Surrogate-model predictions

When a Mg(0001)/hexagonal CdS(0001)A stack is calculated with ML-r²SCAN+rVV10 (remark: this method failed a lab check: work of separation), the work of separation is 1.3 J/m².
When P63/mmc Ru(10-10) on R-3m SrCN2(01-12) is calculated with ML-r²SCAN+rVV10 (remark: this method failed a lab check: work of separation), the work of separation is 1.2 J/m².
When Pm-3n Nb3Sn(110) on P2/c GdTaO4(010) is calculated with ML-r²SCAN+rVV10 (remark: this method failed a lab check: work of separation), the work of separation is 1.7 J/m².
We ran ML-r²SCAN+rVV10 on Im-3m W(110) on R-3m NaInSe2(10-14) (remark: this method failed a lab check: work of separation) and found that its work of separation is 1.9 J/m².
When Pm-3m CsPbF3(100) on P-4m2 CdZnTe2(100) [zincblende (110)] is calculated with ML-r²SCAN+rVV10, the work of separation is 0.2 J/m².
When a tetragonal BaTiO3(110)/InGaP2(100) [zincblende (110)] stack is calculated with ML-r²SCAN+rVV10, the work of separation is 1.2 J/m².
When a Ru2Si(100)/Si(100) stack is calculated with ML-r²SCAN+rVV10 (remark: this method failed a lab check: work of separation), the work of separation is 5.5 J/m².
We ran ML-r²SCAN+rVV10 on a SrTiO3(110)/LiF(100) stack and found that its work of separation is 0.4 J/m².
When an IrF3(10-11)/HfO2(001) [Pbca] stack is calculated with ML-r²SCAN+rVV10, the work of separation is 1.5 J/m².
We ran ML-r²SCAN+rVV10 on P4132 Nb3Al2C(100) on P4/mbm Hf3Si2(100) and found that its work of separation is 4.9 J/m².
We ran ML-r²SCAN+rVV10 on a TiSb2(101)/CaCN2(01-12) stack (remark: this method failed a lab check: work of separation) and found that its work of separation is 0.9 J/m².
When a Ba3TiS5(001)/CsBr(100) stack is calculated with ML-r²SCAN+rVV10, the work of separation is 0.7 J/m².
We ran ML-r²SCAN+rVV10 on a CrB4(001)/Mo2GaC(0001) stack and found that its work of separation is 5.6 J/m².
When a Nb3Ge(111)/BaGeF6(11-20) stack is calculated with ML-r²SCAN+rVV10 (remark: this method failed a lab check: work of separation), the work of separation is 0.8 J/m².
When an AuSn(10-11)/SrCl2(110) stack is calculated with ML-r²SCAN+rVV10 (remark: this method failed a lab check: work of separation), the work of separation is 0.5 J/m².
When a Ru5Si3(010)/NdBO3(100) stack is calculated with ML-r²SCAN+rVV10 (remark: this method failed a lab check: work of separation), the work of separation is 1.5 J/m².
We ran ML-r²SCAN+rVV10 on I41/amd TiO2(101) on Fd-3m MgSc2S4(110) and found that its work of separation is 0.8 J/m².
When a HfO2(010) [Pbca]/PbSe(111) stack is calculated with ML-r²SCAN+rVV10, the work of separation is 0.5 J/m².
We ran ML-r²SCAN+rVV10 on an Yb(100)/ThSe(100) stack and found that its work of separation is 1 J/m².
We ran ML-r²SCAN+rVV10 on Pm-3m KMgF3(100) on Pm-3m SrTiO3(110) and found that its work of separation is 0.8 J/m².
When Ga(010) in contact with K-terminated KMgF3(001) (cubic perovskite type) is calculated with ML-r²SCAN+rVV10 (remark: this method failed a lab check: a work of adhesion's change between two substrates), the work of separation is 0.3 J/m².
We ran ML-r²SCAN+rVV10 on a Zr3AlN(001)/TbAs(100) stack and found that its work of separation is 2 J/m².
We ran ML-r²SCAN+rVV10 on a Ru5Si3(010)/Y3Ge4(001) stack and found that its work of separation is 3.2 J/m².
We ran ML-r²SCAN+rVV10 on a Pt3Ge(101)/MnAl(201) stack and found that its work of separation is 3.8 J/m².